# Approximate values from a learned model for possibly hypothetical materials (not calculations)

tetragonal Cu₂HgGeS₄(001) grown on trigonal Ti₃O(0001) / ML-r2SCAN+rVV10 (remark: this method failed a lab check) / ideal work of separation 3.59 J/m²
amorphous Si₀.₅Y₀.₃₇La₀.₁₃O₁.₇₅ / ML-r2SCAN+rVV10 (remark: a learned potential made the glass) / density 4.13 g/cm3
Ag₃AsS₄ (space group #31), C-for-As substitution / ML-DFT-HSE06 (remark: further charges may be stable) / acceptor level (0/1-) above Ev 0.33 eV
amorphous Al₀.₄₂Si₀.₂₃Ca₀.₂₁B₀.₁₄O₁.₅₁ / ML-r2SCAN+rVV10 (remark: a learned potential made the glass) / density 2.69 g/cm3
amorphous Y₀.₇Hf₀.₃O₁.₂N₀.₃ on 1L molybdenum diselenide / ML-r2SCAN with hybrid band edges (remark: a learned potential made the glass; this method failed a lab check) / conduction band offset (barrier for electrons) 2.67 eV
Ta8Ni7B6 (space group R-3), (11-23) surface / ML-RPBE / chlorine adsorption energy calculated with the RPBE functional -1.98 eV
Pr3O4I (space group P1) / ML-DFT-r2SCAN / bulk modulus K 63 GPa
ruthenium dioxide (110)/1L tungsten diselenide junction / ML-r2SCAN+rVV10 with HSE06 band edges (remark: this method failed a lab check) / electron Schottky barrier 1.63 eV
Cr5SnS8 (space group F-43m) / ML-DFT-HSE06 / predicted energy band gap 0.00 eV
Sn₃Cu₂ZrTb₂O₁₆ (space group #2) / ML-DFT-r2SCAN / effective hole mass 3.5 m_e
Al8SbAs7 (space group F-43m), Si on Sb's site / an ML model of the study of a defect (r2SCAN, against HSE06's band edges, with one trapped carrier's self-interaction removed) (remark: further charges may be stable) / defect formation energy at mid-gap under the most favorable growth conditions 0.31 eV
cubic strontium fluoride (111)/tetragonal tin monoxide (001) / ML-r2SCAN+rVV10 with HSE06 band edges / valence-band edge of SrF₂ above that of SnO -5.21 eV
(100) Mg₂Zn₃Si₃Sn₅Pb₂O₂₅ surface (space group #43), from the bulk band edges / ML-DFT-HSE06 / IP 8.11 eV
monoclinic magnesium tungstate (110)/tetragonal strontium hydride chloride (001) / ML-r2SCAN+rVV10 with HSE06 band edges / valence-band edge of MgWO₄ above that of SrHCl -1.92 eV
TiSnO3 (space group P-31c), Sn on Ti's site / ML-r2SCAN with HSE06 band edges (remark: further charges may be stable) / donor level (1+/0) above Ev 0.02 eV
Ce₂Ge₃O₉ (space group #2) / ML-r2SCAN+U and HSE06 / static dielectric constant κ 15.3
TcFeSr₂O₆ (space group #87) / ML-r2SCAN+U / ħω_p 1.87 eV
(111) Ag₅Rb₃Cs₂C₅O₁₅ surface (space group #73), from the bulk band edges / ML-DFT-HSE06 / IP 5.20 eV
film of crystalline NbWC₂ on amorphous alumina / ML-DFT-r2SCAN (remark: a learned potential made the glass) / work of separation with slabs frozen at the interface geometry 1.10 J/m²
RhCaSb (space group #62) / ML-DFT-HSE06 / predicted energy band gap 0.00 eV
HfRh₃/aluminum nitride (101̄0) contact / ML-DFT-r2SCAN / interface energy E_int 2.12 J/m²
ScPTe3 (space group R-3), Ba on Te's site, in the growth that favours it most / ML-r2SCAN+rVV10 with HSE06 band edges (remark: further charges may be stable) / formation energy with the Fermi level at midgap 2.70 eV
(012) VO₅Sb surface (space group #25) / ML-r2SCAN+rVV10 / surface energy 0.87 J/m²
SnY₂Se₄ (space group #12), native Se interstitial / ML-r2SCAN+rVV10 with HSE06 band edges (remark: further charges may be stable) / acceptor level (0/1-) above Ev 0.64 eV
Cs2Ca3SiTe6 (space group C2/c) / ML-DFT-HSE06 / predicted energy band gap 1.47 eV
Nb7Ru6B8 (space group Pm), neutral Nb vacancy, Nb-rich / ML-DFT-r2SCAN / energy of formation 3.06 eV
GaTi₃ (space group #69) / ML-DFT-r2SCAN / electron-phonon resistivity at 300 K 65 μΩ-cm
Fm-3m K2Pt(110) on I-42d ZnGeP2(110) / ML-r2SCAN+rVV10 (remark: this method failed a lab check) / ideal work of separation 1.20 J/m²
amorphous gallium(III) sulfide on silicon / ML-r2SCAN with hybrid band edges (remark: a learned potential made the glass; this method failed a lab check) / conduction band offset (barrier for electrons) 1.12 eV
ScSb4AsOsPt (space group P21/c), neutral Sc vacancy, Sc-rich / ML-DFT-r2SCAN / energy of formation 4.06 eV
In₂Cs₃I₉ (space group #194) / ML-r2SCAN+rVV10 / effective hole mass 1.42 m_e
amorphous Co₆₈Ta₇Y₂₅ / ML-DFT-r2SCAN (remark: a learned potential made the glass) / per-atom formation energy 0.04 eV/atom